Neural-network predictions (not first-principles results).

Calculations on InBiV2O8 (Aea2) with ML-DFT (r2SCAN) yield a phonon contribution to the Helmholtz free energy (T = 1000 K) of -235 meV atom⁻¹.